Rough figures, taken from calculations and perturbed at random

We ran approximate HSE06 hybrid DFT on Zn replacing Ga paired with Sn replacing In in CuAu-I ordered In₀.₅Ga₀.₅As (space group #115) (an ordered alloy) and found that its binding energy of the complex for (Sn(In)–Zn(Ga))× formed from Sn(In)• + Zn(Ga)′ (energy released on pairing) is 0.33 eV. We ran approximate HSE06 hybrid DFT on S on O's site next to interstitial F in α-quartz SiO2 (space group P3221) (remark: F_i can rearrange into a lower defect) and found that its binding energy of the complex for (S(O)–Fᵢ)′ formed from S(O)× + Fᵢ′ (energy released on pairing) is 0.7 eV. When C on Si's site next to interstitial H in zinc-blende SiGe (space group F-43m) (an ordered alloy) is calculated with approximate HSE06 hybrid DFT (remark: C_Si–H_i can rearrange into a lower defect; C_Si(0) can rearrange into a lower defect), the binding energy of the complex for neutral defects (energy released on pairing) is 1.25 eV. When N replacing O paired with C replacing O in monoclinic HfO₂ (space group #14) is calculated with approximate HSE06 hybrid DFT (remark: a level of C_O–N_O may be missing), the binding energy of the complex for EF = Ev + Eg/2 (energy released on pairing) is 2.94 eV. We ran approximate HSE06 hybrid DFT on a substitutional P atom paired with a substitutional Ge atom in Si and found that its binding energy of the complex for neutral defects (energy released on pairing) is -0.16 eV. When F replacing O paired with Al replacing Zr in ordered Hf₀.₅Zr₀.₅O₂ (space group #7) (an ordered alloy) is calculated with approximate HSE06 hybrid DFT (remark: the host may rearrange around Al_Zr(+1)), the binding energy of the complex for Fermi level at the host's own trapped hole's level (energy released on pairing) is -0.14 eV. We ran approximate HSE06 hybrid DFT on diffusion of interstitial Zn in rutile GeO₂ (doubly positive) and found that its [0 0 1] migration barrier is 0.07 eV. We ran approximate HSE06 hybrid DFT on a Ga vacancy paired with P replacing N in GaN (remark: P_N–v_Ga can rearrange into a lower defect) and found that its E_CBM - E(-/2-) is 0.35 eV. When Mg replacing Al paired with Cl replacing O in alpha-Al₂O₃ is calculated with approximate HSE06 hybrid DFT, the E(2+/0) - E_VBM is 0.62 eV. We ran approximate HSE06 hybrid DFT on a Ga vacancy paired with N replacing P in GaP (remark: N_P–v_Ga can rearrange into a lower defect; v_Ga can rearrange into a lower defect) and found that its binding energy of the complex for (N(P)–V(Ga))× formed from N(P)× + V(Ga)× (energy released on pairing) is -0.07 eV. We ran approximate HSE06 hybrid DFT on an O self-interstitial in A-type La₂O₃ (remark: the host may rearrange around O_i(+2)) and found that its E(2+/0) - E_VBM is 0.92 eV. We ran approximate r2SCAN meta-GGA on diffusion of interstitial Ca in ZnTe (doubly positive) and found that its migration barrier for 3D diffusion is 0.95 eV. When diffusion of interstitial Co in wurtzite BeO (singly positive, unpaired electrons: 2) is calculated with approximate r2SCAN meta-GGA, the migration barrier in the (0 0 1) plane is 1 eV. We ran approximate r2SCAN meta-GGA on vacancy-mediated Sn diffusion on the Si sublattice in 4H-SiC (net charge 0, unpaired electrons: 2) and found that its migration barrier in the (0 0 1) plane is 5.35 eV. We ran approximate HSE06 hybrid DFT on N replacing O paired with Hf replacing In in bixbyite In₂O₃ (remark: Hf_In–N_O(+3) has rearranged away from the named sites) and found that its E(3+/2+) - E_VBM is 0.8 eV. We ran approximate HSE06 hybrid DFT on O on N's site next to Sc on Al's site in wurtzite AlN (space group P63mc) and found that its binding energy of the complex for (O(N)–Sc(Al))• formed from O(N)• + Sc(Al)× (energy released on pairing) is 0.1 eV. When a N vacancy paired with Hf replacing Si in beta-Si₃N₄ is calculated with approximate HSE06 hybrid DFT, the binding energy of the complex for neutral defects (energy released on pairing) is 2.12 eV. When Sn on Ga's site next to Sn on Ga's site in β-Ga2O3 (space group C2/m) is calculated with approximate HSE06 hybrid DFT, the binding energy of the complex for n-type limit, EF = Ec (energy released on pairing) is -0.59 eV. When Na replacing Zn paired with Na replacing Zn in ZnO is calculated with approximate HSE06 hybrid DFT, the E(-/2-) - E_VBM is 0.66 eV. When N on O's site next to a vacancy of O in rhombohedral LaAlO3 (space group R-3c) is calculated with approximate HSE06 hybrid DFT, the binding energy of the complex for (N(O)–V(O))× formed from N(O)′ + V(O)• (energy released on pairing) is 0.45 eV. When Ge on Zr's site in monoclinic ZrO2 (space group P21/c) is calculated with approximate HSE06 hybrid DFT, the E(0/2-) - E_VBM is 3.93 eV. We ran approximate r2SCAN meta-GGA on Cr migration by the vacancy mechanism in TaN (space group P-6m2) (WC-type, on Ta's site, paired with a vacancy of Ta) and found that its migration barrier in the (0 0 1) plane is 3.5 eV. We ran approximate HSE06 hybrid DFT on vacancy-mediated Fe diffusion on the Y sublattice in rhombohedral YOF (triply negative, unpaired electrons: 5) and found that its migration barrier in the (0 0 1) plane is 2.81 eV. We ran approximate HSE06 hybrid DFT on a substitutional Sn atom paired with a substitutional O atom in C (space group #227) and found that its E(2+/+) - E_VBM is -0.5 eV. When an interstitial Li atom paired with the vacancy in Ge is calculated with approximate HSE06 hybrid DFT (remark: the atom fills the vacancy), the E(0/-) - E_VBM is 0.02 eV. We ran approximate r2SCAN meta-GGA on vacancy-mediated F diffusion on the O sublattice in zircon-type ZrSiO₄ (triply positive) (remark: The r2SCAN search in 324 sites also met a path whose top is at only about 2.3 eV) and found that its migration barrier for 3D diffusion is 3.26 eV. We ran approximate r2SCAN meta-GGA on diffusion of interstitial He in zircon-type HfSiO₄ (net charge 0) and found that its [0 0 1] migration barrier is 0.3 eV. When vacancy-mediated La diffusion on the B sublattice in zinc blende BAs (triply negative) is calculated with approximate r2SCAN meta-GGA, the migration barrier for 3D diffusion is 3.65 eV. We ran approximate HSE06 hybrid DFT on Zr replacing Y paired with Ge replacing Y in cubic Y₂O₃ (space group #206) and found that its E(-/2-) - E_VBM is 4.7 eV. When Zn replacing Ga paired with Zn replacing Ga in GaAs is calculated with approximate HSE06 hybrid DFT, the binding energy of the complex for (Zn(Ga)–Zn(Ga))′′ formed from Zn(Ga)′ + Zn(Ga)′ (energy released on pairing) is -0.35 eV. When an interstitial H atom paired with Al replacing Si in sinoite (Si₂N₂O) is calculated with approximate HSE06 hybrid DFT, the E(0/2-) - E_VBM is 4.99 eV. When diffusion of interstitial Na in GaSb (singly positive) is calculated with approximate r2SCAN meta-GGA, the migration barrier for 3D diffusion is 0.68 eV.